ML-r2SCAN+rVV10 gives Sr6LuPd (Amm2) a cohesive energy including spin-orbit coupling of 2.7 eV/atom.
ML-r²SCAN predicts that Sc$_8$Ru$_2$Ga (Imm2) has a cohesive energy including spin-orbit coupling of 4.7 eV/atom.